# A fitted model's guesses for possibly hypothetical materials

RhGeTe<sub>3</sub> [R-3], Bi incorporated on the Te sublattice, growth conditions most conducive to defect formation by ML-r2SCAN+rVV10 with HSE06 band edges (remark: further charges may be stable) -> E<sub>form</sub> (E<sub>F</sub> at midgap) 1.1 eV
RaS<sub>3</sub> [P-42<sub>1</sub>m], K incorporated on the Ra sublattice by an ML model of the study of a defect (r2SCAN, against HSE06's band edges, with one trapped carrier's self-interaction removed) (remark: further charges may be stable) -> energy of formation of the defect with the Fermi energy at the gap centre, in the growth limit that favours it -0.2 eV
AlSiP<sub>3</sub> [Pnma], O incorporated on the P sublattice, growth conditions most conducive to defect formation by ML-r2SCAN with HSE06 band edges (remark: further charges may be stable) -> E<sub>form</sub> (E<sub>F</sub> at midgap) 2.2 eV
BeAlSbS [R3m], S monovacancy, growth conditions most conducive to defect formation by ML-r2SCAN+rVV10 with HSE06 band edges (remark: further charges may be stable) -> E<sub>form</sub> (E<sub>F</sub> at midgap) 2.2 eV
Ba<sub>2</sub>TiO<sub>4</sub> (barium orthotitanate) [I4/mmm], interstitial Ti, growth conditions most conducive to defect formation by ML-r2SCAN with HSE06 band edges (remark: further charges may be stable) -> E<sub>form</sub> (E<sub>F</sub> at midgap) -2.2 eV
Zn2BeO3 [Imm2], Li on Zn's site, in the growth that favours it most by ML-r2SCAN with HSE06 band edges (remark: further charges may be stable) -> E<sub>form</sub> (E<sub>F</sub> at midgap) 0.3 eV
ZrMo<sub>2</sub>O<sub>8</sub> (zirconium molybdate) [C2/m], N incorporated on the O sublattice, growth conditions most conducive to defect formation by ML-r2SCAN+rVV10 with HSE06 band edges (remark: further charges may be stable) -> E<sub>form</sub> (E<sub>F</sub> at midgap) 3.9 eV
Cu<sub>2</sub>CdSnTe<sub>3</sub>S [Cm], Sn monovacancy, growth conditions most conducive to defect formation by ML-r2SCAN+rVV10 with HSE06 band edges (remark: further charges may be stable) -> E<sub>form</sub> (E<sub>F</sub> at midgap) 2.4 eV
Al3AsTe3 [Cm], Al vacancy, in the growth that favours it most by ML-r2SCAN+rVV10 with HSE06 band edges (remark: further charges may be stable) -> E<sub>form</sub> (E<sub>F</sub> at midgap) 1.0 eV
Y2Si2O7 [C2/m], interstitial H by an ML model of the study of a defect (r2SCAN, against HSE06's band edges) (remark: further charges may be stable) -> energy of formation of the defect with the Fermi energy at the gap centre, in the growth limit that favours it 1.2 eV
BaTb<sub>2</sub>O<sub>4</sub> [Cmcm], interstitial O, growth conditions most conducive to defect formation by ML-r2SCAN with HSE06 band edges (remark: further charges may be stable) -> E<sub>form</sub> (E<sub>F</sub> at midgap) 1.7 eV
ordered Cd<sub>0.75</sub>Zn<sub>0.25</sub>Te [I-42m], Co incorporated on the Cd sublattice, growth conditions most conducive to defect formation by ML-r2SCAN+rVV10 with HSE06 band edges (remark: further charges may be stable) -> E<sub>form</sub> (E<sub>F</sub> at midgap) 0.4 eV
TbB<sub>3</sub>O<sub>6</sub> (terbium metaborate) [C2], Tb monovacancy, growth conditions most conducive to defect formation by ML-r2SCAN with HSE06 band edges (remark: further charges may be stable) -> E<sub>form</sub> (E<sub>F</sub> at midgap) 2.4 eV
MgGa<sub>2</sub>S<sub>4</sub> (magnesium thiogallate) [R-3m], antisite Mg on the Ga sublattice, growth conditions most conducive to defect formation by ML-r2SCAN+rVV10 with HSE06 band edges (remark: further charges may be stable) -> E<sub>form</sub> (E<sub>F</sub> at midgap) 0.1 eV
SrAl<sub>2</sub>O(BO<sub>3</sub>)<sub>2</sub> [P-6], Be incorporated on the B sublattice, growth conditions most conducive to defect formation by ML-r2SCAN with HSE06 band edges (remark: further charges may be stable) -> E<sub>form</sub> (E<sub>F</sub> at midgap) 1.1 eV
NaGa5O8 [F-43m], interstitial H by an ML model of the study of a defect (r2SCAN, against HSE06's band edges) (remark: further charges may be stable) -> energy of formation of the defect with the Fermi energy at the gap centre, in the growth limit that favours it -0.1 eV
K2ZnTe2 [P-4m2], Te on Zn's site, in the growth that favours it most by ML-r2SCAN+rVV10 with HSE06 band edges (remark: further charges may be stable) -> E<sub>form</sub> (E<sub>F</sub> at midgap) 1.3 eV
AgVO3·H2O [Pnma], N on O's site, in the growth that favours it most by ML-r2SCAN+rVV10 with HSE06 band edges (remark: further charges may be stable) -> E<sub>form</sub> (E<sub>F</sub> at midgap) 3.6 eV
ScO<sub>2</sub> (scandium dioxide) [Pa-3], Sr incorporated on the Sc sublattice by an ML model of the study of a defect (r2SCAN, against HSE06's band edges) (remark: further charges may be stable) -> energy of formation of the defect with the Fermi energy at the gap centre, in the growth limit that favours it 0.6 eV
BiW<sub>2</sub>Se<sub>3</sub>SBr<sub>2</sub>Cl [C2], As incorporated on the Se sublattice by an ML model of the study of a defect (r2SCAN+rVV10, against HSE06's band edges) (remark: further charges may be stable) -> energy of formation of the defect with the Fermi energy at the gap centre, in the growth limit that favours it 0.4 eV
Ba<sub>3</sub>SrNb<sub>2</sub>O<sub>9</sub> [P-3m1], H in an interstitial position, growth conditions most conducive to defect formation by ML-r2SCAN with HSE06 band edges (remark: further charges may be stable) -> E<sub>form</sub> (E<sub>F</sub> at midgap) 0.2 eV
ErCuSe<sub>2</sub> [P3m1], Se monovacancy, growth conditions most conducive to defect formation by ML-r2SCAN with HSE06 band edges (remark: further charges may be stable) -> E<sub>form</sub> (E<sub>F</sub> at midgap) 3.0 eV
Ta<sub>4</sub>Co<sub>5</sub>As<sub>5</sub> [I-4], O incorporated on the As sublattice, growth conditions most conducive to defect formation by ML-r2SCAN with HSE06 band edges (remark: further charges may be stable) -> E<sub>form</sub> (E<sub>F</sub> at midgap) 5.2 eV
BiTaO4 [P-1], interstitial P by an ML model of the study of a defect (r2SCAN, against HSE06's band edges) (remark: further charges may be stable) -> energy of formation of the defect with the Fermi energy at the gap centre, in the growth limit that favours it 2.1 eV
MgCdGe<sub>2</sub>As<sub>4</sub> [I-4], Na incorporated on the Mg sublattice, growth conditions most conducive to defect formation by ML-r2SCAN+rVV10 with HSE06 band edges (remark: further charges may be stable) -> E<sub>form</sub> (E<sub>F</sub> at midgap) 1.0 eV
Li<sub>4</sub>Mo<sub>3</sub>S<sub>5</sub> [P-1], H in an interstitial position by an ML model of the study of a defect (r2SCAN+rVV10, against HSE06's band edges) (remark: further charges may be stable) -> energy of formation of the defect with the Fermi energy at the gap centre, in the growth limit that favours it 1.7 eV
Sr<sub>4</sub>Zr<sub>3</sub>PbO<sub>12</sub> [P-1], Al incorporated on the Zr sublattice, growth conditions most conducive to defect formation by ML-r2SCAN with HSE06 band edges (remark: further charges may be stable) -> E<sub>form</sub> (E<sub>F</sub> at midgap) 0.9 eV
ordered Cd<sub>0.875</sub>Zn<sub>0.125</sub>Te [F-43m], Cd monovacancy, growth conditions most conducive to defect formation by ML-r2SCAN+rVV10 with HSE06 band edges (remark: further charges may be stable) -> E<sub>form</sub> (E<sub>F</sub> at midgap) 1.0 eV
BiTeO<sub>4</sub> [C2], N incorporated on the O sublattice, growth conditions most conducive to defect formation by ML-r2SCAN with HSE06 band edges (remark: further charges may be stable) -> E<sub>form</sub> (E<sub>F</sub> at midgap) 3.8 eV
BaAl<sub>2</sub>S<sub>4</sub> (barium thioaluminate) [Fd-3m], antisite S on the Al sublattice, growth conditions most conducive to defect formation by ML-r2SCAN with HSE06 band edges (remark: further charges may be stable) -> E<sub>form</sub> (E<sub>F</sub> at midgap) 1.4 eV
Li<sub>4</sub>TaV<sub>3</sub>O<sub>12</sub> [R3], vanadium monovacancy, growth conditions most conducive to defect formation by ML-r2SCAN with HSE06 band edges (remark: further charges may be stable) -> E<sub>form</sub> (E<sub>F</sub> at midgap) 5.6 eV
CaY<sub>2</sub>ZrO<sub>6</sub> [R3], Hf incorporated on the Ca sublattice, growth conditions most conducive to defect formation by ML-r2SCAN with HSE06 band edges (remark: further charges may be stable) -> E<sub>form</sub> (E<sub>F</sub> at midgap) -2.2 eV